Estimated by a model fitted to DFT

Q: What does ML-estimated HSE06 give for Cd on Ga's site next to interstitial N in wurtzite GaN?
A: The E_B (neutral) is 2.36 eV.